Estimated by a model fitted to DFT

Zn2PN3(100) covered by Cu2SnTe3(121) was studied in ML-predicted r²SCAN+rVV10 (remark: this method failed a lab check: work of separation), where its work of separation equals 0.7 J m-2.

Within ML-predicted r²SCAN+rVV10, P3112 V6C5(0001) on Pm-3m SrTl(111) is found to have a work of separation of 2.2 J m-2.

Within ML-predicted r²SCAN+rVV10, Fm-3m Rh(110) on P4/mmm FePt(001) is found to have a work of separation of 4.5 J m-2.

RbBr(100) covered by AuZn(100) was studied in ML-predicted r²SCAN+rVV10 (remark: this method failed a lab check: work of separation), where its work of separation equals 0.4 J m-2.

TaNi2(001) covered by ZrRu(100) was studied in ML-predicted r²SCAN+rVV10, where its work of separation equals 5.6 J m-2.

SrBi2Ta2O9(100) covered by SiS2(010) was studied in ML-predicted r²SCAN+rVV10, where its work of separation equals 0.3 J m-2.

Within ML-predicted r²SCAN+rVV10, IrGe(101) covered by Ho(10-10) is found to have a work of separation of 3.9 J m-2.

Within ML-predicted r²SCAN+rVV10, CuCl(100) covered by Cu(100) (remark: this method failed a lab check: work of separation) is found to have a work of separation of 1.3 J m-2.